compound; space group; case; functional; remark; result
Sr; P63/mmc; dilute Ti solute; ML-DFT-r2SCAN; -; heat of solution from its element 1.34 eV
La43Ge16S41 glass; -; -; ML-r2SCAN+rVV10; a learned potential made the glass; formation energy -1.77 eV/atom
P4/nmm NaMgAs(001) on Pca21 Bi2MoO6(100), fit 4; -; -; ML-r2SCAN+rVV10 with HSE06 band edges; -; valence offset (film less substrate) 2.68 eV
film of Re(0001) on NaTaO3(120); -; -; ML-r2SCAN+rVV10 with HSE06 band edges; -; electron barrier 0.34 eV
Al4SiO8; C2/m; Sb substitutional on O, optimal growth conditions for forming the defect; ML-r2SCAN with HSE06 band edges; further charges may be stable; formation energy with Fermi level in mid gap 4.75 eV
amorphous Sc74Zr14Mo12 oxide; -; -; ML-DFT-r2SCAN; a learned potential made the glass; static dielectric constant 21.4
CoN; P63/mmc; -; ML-DFT-r2SCAN; -; plasma frequency 3.79 eV
AgCdBSe3 (1 1 0) surface; C2221; -; ML-r2SCAN+rVV10; -; ionization energy 5.73 eV
Ti; Im-3m; dilute Co solute; ML-DFT-r2SCAN; -; heat of solution from its element 0.06 eV
interface between Pt3Te4 and Si(110); -; -; ML-r2SCAN with HSE06 band edges; this method failed a lab check; electron barrier 0.68 eV
monolayer BiOI on W(111); -; -; ML-r2SCAN+rVV10; -; unrelaxed work of separation 0.90 J/m²
Cu3GeS4; I-42m; -; ML-DFT-r2SCAN; -; energy of formation -0.42 eV/atom
Ba2AlTaO6; Fm-3m; -; ML-DFT-HSE06; -; electronic permittivity 4.12
KTaO3(110)/cubic ZnS(110); -; -; ML-r2SCAN+rVV10 with HSE06 band edges; -; valence offset (film less substrate) -2.25 eV
Ag2In2SeS3; C2; neutral missing S atom, μ_S at the S-rich limit; ML-r2SCAN+rVV10; -; defect formation energy 2.04 eV
Ba2Ca3Sm2Rh (1 1 0) surface; P4/nmm; -; ML-DFT-r2SCAN; -; work function 2.63 eV